Within ML-r2SCAN, SrB2O3(OH)2 [P31m] is found to have a highest longitudinal-optic (LO) polar mode frequency of 3483 cm^-1.
Within ML-r²SCAN+U and HSE06, Sr2VO4 [P21/c] is found to have a highest longitudinal-optic (LO) polar mode frequency of 832 cm^-1.
Within ML-PBEsol+U, Ag3TaF8 [P1] is found to have a highest longitudinal-optic (LO) polar mode frequency of 660 cm^-1.
Within ML-r²SCAN+U and HSE06, CeTaO4 [P21/c] is found to have a highest longitudinal-optic (LO) polar mode frequency of 821 cm^-1.
Within ML-r²SCAN+U and HSE06, MoAs4O12 [P-1] is found to have a highest longitudinal-optic (LO) polar mode frequency of 984 cm^-1.
Within ML-r²SCAN and r²SCAN+rVV10, ZrCl2 (zirconium dichloride) [R3m] is found to have a highest longitudinal-optic (LO) polar mode frequency of 345 cm^-1.
Within ML-r²SCAN+U and HSE06, BaGeNb2O8 [C2/m] is found to have a highest longitudinal-optic (LO) polar mode frequency of 947 cm^-1.
Within ML-r²SCAN+rVV10 and r²SCAN, C10H8O2 [P21] is found to have a highest longitudinal-optic (LO) polar mode frequency of 3323 cm^-1.
Within ML-r²SCAN and r²SCAN+rVV10, ordered AgGaSe1.5S0.5 [C2] is found to have a highest longitudinal-optic (LO) polar mode frequency of 355 cm^-1.
C6H10INO2 [P-1] was studied in ML-r²SCAN and r²SCAN+rVV10, where its highest longitudinal-optic (LO) polar mode frequency equals 3264 cm^-1.
Within ML-r²SCAN and r²SCAN+rVV10, Sr5P3F [I4/mcm] is found to have a highest longitudinal-optic (LO) polar mode frequency of 340 cm^-1.
MgSnTe3S6N8 [C2/m] was studied in ML-r²SCAN and r²SCAN+rVV10, where its highest longitudinal-optic (LO) polar mode frequency equals 1352 cm^-1.
NaAlSe2 [R-3m] was studied in ML-r²SCAN and r²SCAN+rVV10, where its highest longitudinal-optic (LO) polar mode frequency equals 353 cm^-1.
Within ML-r2SCAN, RaBPO5 [P3121] is found to have a highest longitudinal-optic (LO) polar mode frequency of 1249 cm^-1.
Cu3MgBr8 [P1] was studied in ML-PBEsol+U, where its highest longitudinal-optic (LO) polar mode frequency equals 311 cm^-1.
Within ML-r2SCAN, SrAlGa3O7 [Cmme] is found to have a highest longitudinal-optic (LO) polar mode frequency of 901 cm^-1.